Estimates, from a fitted model

For each compound: ML-estimated Debye temperature [K]; ML-estimated bulk modulus [GPa]; ML-estimated Young's modulus [GPa]
Pt2Ru3Sb2 = 256, 207, 170
CFeNi2 = 387, 196, 170
K2Ta4O11 = 379, 129, 170
MgIn3 (Pm-3m) = 162, 41.2, 29
ScPdTi2 = 315, 109, 100
MnAlFeO4 = 603, 168, 190
NbTaZr = 195, 139, 90
MgCdH4I4O10 = 237, 31.8, 44
CrV (Im-3m) = 462, 183, 170
ClTaTi = 271, 71, 110
Te0.96S0.04 (P3_221) = 149, 18.8, 41
CrAs0.42Sb0.58 = 340, 95, 140
ScNb4Pd2 = 279, 175, 150
Mn2.15Ir3.5Rh1.5Si2 = 299, 237, 250
AlCoRh2 = 368, 219, 200
IrNi = 389, 275, 340
Nb1.14Cu1.86 = 352, 161, 180
AsPSe3 (Pnma) = 172, 18.1, 28
Si2AgPd2 = 300, 143, 140
ORh3N = 332, 231, 180
Sr0.9Ca2.1ZnPtO6 = 416, 137, 150
LaIr2O2 (Fddd) = 278, 193, 180
MgB4Ru3 = 564, 244, 320
Al7GdF3 = 423, 84, 110